Machine-learning estimates, not calculations

Cmcm ZrSi(010) on I4/mmm NbGa3(112) by ML-predicted r²SCAN+rVV10 => interfacial work of separation 3.13 J m-2
P4/mcc NbTe4(100)/Cmc21 Ag2GeS3(110) by ML-predicted r²SCAN+rVV10 (remark: this method failed a lab check: work of separation) => interfacial work of separation 0.45 J m-2
R-3m CuFeO2(01-12)/P63/mmc InGaO3(11-20) by ML-predicted r²SCAN+rVV10 => interfacial work of separation 1.2 J m-2
Fm-3m Th(110)/Pm-3m PrCd(100) by ML-predicted r²SCAN+rVV10 => interfacial work of separation 1.97 J m-2
C2/c Pd5B2(201) on Pm-3m HoHg(111) by ML-predicted r²SCAN+rVV10 => interfacial work of separation 3.3 J m-2
Pm-3m YbIn(110) on Cmcm ZrGe2(001) by ML-predicted r²SCAN+rVV10 => interfacial work of separation 2.06 J m-2
Fd-3m HfMo2(100) on R-3m Bi(0001) by ML-predicted r²SCAN+rVV10 => interfacial work of separation 2.34 J m-2
I4/mmm Sr2ZnN2(110)/Pna21 MgGeN2(120) by ML-predicted r²SCAN+rVV10 => interfacial work of separation 1.35 J m-2
P6/mmm TaB2(10-11)/P63/mmc Pt2B(10-10) by ML-predicted r²SCAN+rVV10 => interfacial work of separation 3.11 J m-2
F-43m InAs(100)/F-43m CdS(110) by ML-predicted r²SCAN+rVV10 => interfacial work of separation 0.73 J m-2
P-3m1 TiTe2(0001)/P42/nmc ZrO2(101) by ML-predicted r²SCAN+rVV10 (remark: this method failed a lab check: work of separation) => interfacial work of separation 0.45 J m-2
P63/mcm Hf5Ge3(10-10) on P21/c Pd7Se2(001) by ML-predicted r²SCAN+rVV10 => interfacial work of separation 4.15 J m-2
I4/mcm CuAl2(101)/I4/mmm TiAl3(001) by ML-predicted r²SCAN+rVV10 => interfacial work of separation 2.96 J m-2
I41/amd HfSiO4(110)/F-43m ErNiSb(110) by ML-predicted r²SCAN+rVV10 => interfacial work of separation 1.42 J m-2
Im-3m Nb(110)/Pnnm In4Te3(010) by ML-predicted r²SCAN+rVV10 (remark: this method failed a lab check: work of separation) => interfacial work of separation 1.18 J m-2
P63/m Ti3Se4(10-10)/Ia-3d Y3Al5O12(110) by ML-predicted r²SCAN+rVV10 (remark: this method failed a lab check: work of separation) => interfacial work of separation 1.99 J m-2
WSi2(001) (molybdenum disilicide structure)–CoAl(110) interface by ML-predicted r²SCAN+rVV10 (remark: this method has passed no lab check, and failed one on pairs that react) => interfacial work of separation 3.8 J m-2
Sr-terminated SrZrO3(101) (orthorhombic perovskite structure)–Cu(001) interface by ML-predicted r²SCAN+rVV10 (remark: this method failed a lab check: a work of adhesion's change between two substrates) => interfacial work of separation 0.98 J m-2
S-terminated Ti2SC(0001) (211 MAX structure)–La(111) interface by ML-predicted r²SCAN+rVV10 (remark: this method has passed no lab check, and failed one on pairs that react) => interfacial work of separation 2.85 J m-2
I4/m Zr5Te4(100) on Pm-3m Sr3BiN(110) by ML-predicted r²SCAN+rVV10 (remark: this method failed a lab check: work of separation) => interfacial work of separation 0.49 J m-2
Pm-3m NdCd(100) on Fd-3m LaRu2(111) by ML-predicted r²SCAN+rVV10 => interfacial work of separation 2.77 J m-2
Fdd2 Ag2O3(110)/P3121 Se(10-10) by ML-predicted r²SCAN+rVV10 => interfacial work of separation 1.51 J m-2
Pmmn Ag3Sn(100)/P213 PdGa(111) by ML-predicted r²SCAN+rVV10 => interfacial work of separation 2.22 J m-2
Pnnm Pd2B(101) on Fd-3m MgAl2O4(111) by ML-predicted r²SCAN+rVV10 (remark: this method failed a lab check: work of separation) => interfacial work of separation 2.17 J m-2
P213 RhSi(110) on Pm-3m AuZn(110) by ML-predicted r²SCAN+rVV10 => interfacial work of separation 2.37 J m-2
Pm-3m Ni3Ge(100)/I41/amd YSi2(001) by ML-predicted r²SCAN+rVV10 => interfacial work of separation 4.67 J m-2
Fm-3m Ir(110)/R-3c LaCuO3(11-20) by ML-predicted r²SCAN+rVV10 => interfacial work of separation 3.18 J m-2
P63/mmc CrSb(10-10) on Pm-3m SrZrO3(100) by ML-predicted r²SCAN+rVV10 (remark: this method failed a lab check: work of separation) => interfacial work of separation 0.65 J m-2
P4/mmm SrNb4O6(001)/Fm-3m NaH(100) by ML-predicted r²SCAN+rVV10 (remark: this method failed a lab check: work of separation) => interfacial work of separation 1.06 J m-2
I-43d Y2C3(100)/Pm-3m PrMg(100) by ML-predicted r²SCAN+rVV10 => interfacial work of separation 2.07 J m-2
P63/mmc TaS2(0001)/I41/a SrMoO4(001) by ML-predicted r²SCAN+rVV10 (remark: this method failed a lab check: work of separation) => interfacial work of separation 0.26 J m-2
Fm-3m K2Se(110)/R-3m Sr3V2O8(01-12) by ML-predicted r²SCAN+rVV10 => interfacial work of separation 0.93 J m-2